Estimates, from a fitted model

ML-estimated characteristic Debye temperature [K]:
orthorhombic OAs2 (Pnma, No. 62) 233
orthorhombic K3NbSe4 (Pnma, No. 62) 157
Ni6Cr6O 474
EuPdAs2 226
Zr0.8InPd2Se0.2 (I4/mmm) 221
NbSnPd2 172
TiGeOs0.1Ru1.9 483
SrAu2.34In0.66 161